Neural-network predictions for materials that may not exist (not simulated directly)

Mg3Pt in contact with a-Al2O3, interfacial oxygen 2 nm⁻² by ML-r²SCAN (remark: a learned potential made the glass; this method failed a lab check) => metal gate effective work function 3.51 eV
K2PdSi5S12 in P4/mbm by ML-r²SCAN => estimated bandgap 1.99 eV
Os3As2S4 in P2_1, H interstitial (H_i) by ML-HSE06 (remark: further charges may be stable) => transition level ε(+/0) measured from the VBM 1.29 eV
Cs6Cu4AgSb3As2 in Amm2 by ML-r²SCAN+rVV10 => G 8.4 GPa
Cd2TeS in P3m1, S interstitial (S_i), in the growth that favours it most by ML-r²SCAN+rVV10 with HSE06 band edges (remark: further charges may be stable) => formation energy for E_F in the middle of the band gap 1.44 eV
monolayer BiOCl on Mg(10-10) by ML-r²SCAN+rVV10 => rigid work of separation 0.46 J m-2
ML bismuth oxybromide contacted by cobalt disilicide (111) by ML-r²SCAN+rVV10 => rigid work of separation 0.28 J m-2
Mo2GaC(0001)/terbium oxytelluride (102) Schottky contact by ML-r²SCAN+rVV10 with HSE06 band edges (remark: this method failed a lab check; 4f levels left out) => φ_Bn 0.37 eV
non-crystalline tin germanium silicon oxide (Ge/(Sn+Ge+Si) = 0.26, Si/(Sn+Ge+Si) = 0.22) by ML-r²SCAN (remark: a learned potential made the glass) => static dielectric constant 9.9
SrCaS2 in P-1 by ML-r²SCAN and r²SCAN+rVV10 => static dielectric constant 11.0
pentamagnesium digallide/β-Ga2O3(100) by ML-r²SCAN with HSE06 band edges (remark: this method failed a lab check) => φ_Bn 0.08 eV
Al0.0625Ga0.9375As/In0.125Al0.125Ga0.75As on GaSb(001) by ML-HSE06 with spin–orbit coupling (remark: this method failed a lab check) => band offset VBM(first layer) − VBM(second layer) 0.07 eV